Formula, Symmetry, Theory, Result
Ba3Y4Cr8Cd9O16, P-42m, ML-DFT-PBEsol, density 6.74 g/cm³
tetragonal Li2HgGeSe4, P-42m, ML-DFT-r2SCAN, electron Frohlich coupling 0.72